# A fitted model's guesses (not calculations)

At the ML-r²SCAN level, the Na4GeSe4·14H2O(100) surface (No. 5) shows a surface energy γ of 0.22 J m⁻².

At the ML-r²SCAN level, the NiAgBi2(10-10) surface (No. 164) shows a surface energy γ of 0.62 J m⁻².

At the ML-r2SCAN+rVV10 level, the CoSbI6(010) surface (No. 12) shows a surface energy γ of 0.16 J m⁻².

At the ML-r²SCAN level, the Dy2Pt3Si5(010) surface (No. 72) shows a surface energy γ of 1.32 J m⁻².

According to ML-r²SCAN, the AuMg2AlSe4(103) surface (No. 121) has a surface energy γ of 0.50 J m⁻².

At the ML-r²SCAN level, the (100) surface of Sr2SbNdO6 (P21/c) shows a surface energy γ of 1.17 J m⁻².

At the ML-r²SCAN level, the YSc8InCu8(110) surface (No. 123) shows a surface energy γ of 1.37 J m⁻².

According to ML-r²SCAN, the (310) surface of Pb2SeO5 (C2/m) has a surface energy γ of 0.31 J m⁻².

At the ML-GGA-PBEsol level, the HfAl3Si(110) surface (No. 71) shows a surface energy γ of 1.38 J m⁻².

At the ML-r²SCAN level, the (11-1) surface of InGeO3 (C2/c) shows a surface energy γ of 0.61 J m⁻².

At the ML-r2SCAN+rVV10 level, the (001) surface of LaB2O4Cl (P-1) shows a surface energy γ of 0.33 J m⁻².

At the ML-r²SCAN level, the (010) surface of Ti3AgAu2Rh3 (Cmcm) shows a surface energy γ of 0.99 J m⁻².

According to ML-r²SCAN, the Zn4In3NiTe3S8(010) surface (No. 63) has a surface energy γ of 0.30 J m⁻².

According to ML-r²SCAN, the BaSrMnFe3(0001) surface (No. 160) has a surface energy γ of 0.34 J m⁻².

According to ML-r²SCAN, the HfAl4C4(0001) surface (No. 166) has a surface energy γ of 1.16 J m⁻².

According to ML-r²SCAN, the AlF3(001) surface (No. 12) has a surface energy γ of 0.80 J m⁻².